According to ML-DFT-r2SCAN, melt-quenched amorphous Sn-Si-In-Ga-O (cation ratio Sn:Si:In:Ga = 62:16:14:8) (remark: a learned potential made the glass) has a static relative permittivity ε$_{r}$ of 12.9.
At the ML-DFT-r2SCAN level, amorphous cobalt-boron (77 at.% Co and 23 at.% B, 2.442 g/cc) (remark: a learned potential made the glass) shows a static relative permittivity ε$_{r}$ of 14.5.